## trigonal Nb2GdNa3O8 [P-3m1]
ML-DFT (r2SCAN) results
conduction-band effective mass: 1.1 m_0

## monoclinic PtNiZn3O6 [C2]
ML-DFT (r2SCAN) results
conduction-band effective mass: 0.6 m_0